Machine-learning estimates, not calculations

Migration of the antimony interstitial in Si in Fd3̄m (diamond-cubic, charge state 0) was studied in ML-r2SCAN, where its migration barrier equals 0.83 eV.
Migration of the antimony interstitial in GaP in F4̄3m (zinc-blende, charge state +1) was studied in estimated r2SCAN, where its migration barrier equals 0.83 eV.
Si migration by the vacancy mechanism in GaSb in F-43m (zinc-blende, on Ga's site, paired with a vacancy of Ga, charge -1) was studied in ML-estimated r2SCAN, where its migration barrier equals 1.73 eV.
Vacancy-assisted diffusion of substitutional lithium on gallium sites in GaN in P6₃mc (wurtzite, charge state -5) was studied in estimated r2SCAN, where its migration barrier equals 1.83 eV.
Migration of the boron interstitial in ZrO₂ in P2₁/c (monoclinic, charge state -1) was studied in estimated r2SCAN, where its migration barrier equals 1.57 eV.